Machine-learning estimates, not calculations

Task: estimate the surrogate r2SCAN+rVV10 result for the Bi$_{2}$S$_{3}$(100)/CdGeAs$_{2}$(100) interface.
Answer: work of separation (WoS) 0.54 J m⁻²

Q: What does surrogate r2SCAN+rVV10 give for the Tb(0001)/Li$_{2}$Te(111) interface (remark: this method failed a lab check: work of separation)?
A: The work of separation (WoS) is 1.01 J m⁻².

Task: estimate the surrogate r2SCAN+rVV10 result for Fm-3m Pd(111) on P63/mmc TaS2(0001).
Answer: work of separation (WoS) 1.8 J m⁻²

Q: What does surrogate r2SCAN+rVV10 give for the Lu(10$\bar{1}$1)/KLaTe$_{2}$(10$\bar{1}$1) interface (remark: this method failed a lab check: work of separation)?
A: The work of separation (WoS) is 0.9 J m⁻².

Task: estimate the surrogate r2SCAN+rVV10 result for the AlB$_{2}$(10$\bar{1}$2)/InGaN$_{2}$(100) [wurtzite (11-20)] interface (remark: this method failed a lab check: work of separation).
Answer: work of separation (WoS) 1.93 J m⁻²

Q: What does surrogate r2SCAN+rVV10 give for the CoO(100)/CuGaO$_{2}$(01$\bar{1}$2) interface?
A: The work of separation (WoS) is 1.79 J m⁻².

Task: estimate the surrogate r2SCAN+rVV10 result for the Al(111)/PtGeSe(100) interface (remark: this method failed a lab check: work of separation).
Answer: work of separation (WoS) 1.53 J m⁻²

Q: What does surrogate r2SCAN+rVV10 give for the Cu$_{2}$SnTe$_{3}$(101)/ZrMo$_{2}$(100) interface?
A: The work of separation (WoS) is 2.93 J m⁻².

Q: What does surrogate r2SCAN+rVV10 give for the Al(111)/Ni$_{3}$Se$_{2}$(11$\bar{2}$0) interface?
A: The work of separation (WoS) is 3.27 J m⁻².

Q: What does surrogate r2SCAN+rVV10 give for R-3m LiPb(10-11) on Pm-3m K3OI(100) (remark: this method failed a lab check: work of separation)?
A: The work of separation (WoS) is 0.96 J m⁻².

Task: estimate the surrogate r2SCAN+rVV10 result for the Cu(110)/As$_{2}$Te$_{3}$(001) interface (remark: this method failed a lab check: work of separation).
Answer: work of separation (WoS) 1.64 J m⁻²

Task: estimate the surrogate r2SCAN+rVV10 result for MnP-structured PdSi(011) covered by Y(0001) (remark: this method has passed no lab check, and failed one on pairs that react).
Answer: interfacial cleavage energy 3.35 J m⁻²

Task: estimate the surrogate r2SCAN+rVV10 result for I4/mmm ZrAl3(101) on P-4m2 InGaP2(100) [zincblende (110)] (remark: this method failed a lab check: work of separation).
Answer: work of separation (WoS) 1.84 J m⁻²

Task: estimate the surrogate r2SCAN+rVV10 result for CuAl2-structured W$_{2}$B(101) covered by Zr(0001) (remark: this method has passed no lab check, and failed one on pairs that react).
Answer: interfacial cleavage energy 5.18 J m⁻²

Task: estimate the surrogate r2SCAN+rVV10 result for the ZrTe(11$\bar{2}$0)/NaF(100) interface (remark: this method failed a lab check: work of separation).
Answer: work of separation (WoS) 0.37 J m⁻²

Q: What does surrogate r2SCAN+rVV10 give for the IrSi(101)/GaAs(110) interface (remark: this method failed a lab check: work of separation)?
A: The work of separation (WoS) is 1.72 J m⁻².

Q: What does surrogate r2SCAN+rVV10 give for I41/amd WB(001) on I41/amd ThSiO4(110) (remark: this method failed a lab check: work of separation)?
A: The work of separation (WoS) is 1.11 J m⁻².

Task: estimate the surrogate r2SCAN+rVV10 result for the HoTl(110)/La$_{2}$SiO$_{5}$(100) interface (remark: this method failed a lab check: work of separation).
Answer: work of separation (WoS) 1.31 J m⁻²

Task: estimate the surrogate r2SCAN+rVV10 result for the Ca$_{2}$PI(0001)/hexagonal CdSe(11$\bar{2}$0) interface.
Answer: work of separation (WoS) 0.3 J m⁻²

Q: What does surrogate r2SCAN+rVV10 give for the HgPo(100)/PdGa(100) interface?
A: The work of separation (WoS) is 1.35 J m⁻².

Task: estimate the surrogate r2SCAN+rVV10 result for the Mg(0001)/4H SiC(0001)A interface (remark: this method failed a lab check: work of separation).
Answer: work of separation (WoS) 2.9 J m⁻²

Task: estimate the surrogate r2SCAN+rVV10 result for the La$_{2}$Sn$_{2}$O$_{7}$(100)/RbBr(100) interface.
Answer: work of separation (WoS) 0.63 J m⁻²

Task: estimate the surrogate r2SCAN+rVV10 result for Pn-3m SiC2N4(110) on Cmce BaB2Se6(001).
Answer: work of separation (WoS) 0.21 J m⁻²

Task: estimate the surrogate r2SCAN+rVV10 result for Fm-3m TiN(100) on R32 Ni3S2(10-11).
Answer: work of separation (WoS) 1.3 J m⁻²